Estimates for ideal, clean interfaces

We ran ML-r²SCAN+rVV10 on Ba3V2O8(01-12) on a Mg2Si(110) substrate and found that its W_sep is 0.78 J/m2.